Estimated by a model fitted to DFT

Crystal, Symmetry, System, Theory, Result
α-quartz SiO2, P3221, F on O's site next to S on O's site, ML-HSE06, E_bind (energy cost of separating the pair) for F_O (q = +1) + S_O (q = 0) ⇌ (F_O-S_O) (q = +1) 0.59 eV
monoclinic HfO2, P21/c, Y–Cd complex (Y_Hf–Cd_Hf), ML-estimated HSE06, E_bind (energy cost of separating the pair) for Cd_Hf (q = +1) + Y_Hf (q = 0) ⇌ (Cd_Hf-Y_Hf) (q = +1) 0.74 eV
wurtzite GaN, P63mc, Ge–Ba complex (Ge_Ga–Ba_Ga), ML-HSE06, E_bind (energy cost of separating the pair) for Ba_Ga (q = +1) + Ge_Ga (q = +1) ⇌ (Ba_Ga-Ge_Ga) (q = +2) -0.07 eV
monoclinic ZrO2, P21/c, Lu on Zr's site next to S on O's site, ML-HSE06, E_bind (energy cost of separating the pair) for Lu_Zr (q = -1) + S_O (q = +2) ⇌ (Lu_Zr-S_O) (q = +1) 0.64 eV